yttrium oxyfluoride (0001)/polonium (100) / ML-r2SCAN+rVV10 (remark: this method failed a lab check) / work of separation 0.28 J m⁻²
rhodium silicide (110)/magnesium stannide (110), coincidence cell 3 / ML-r2SCAN+rVV10 (remark: this method failed a lab check) / work of separation 1.81 J m⁻²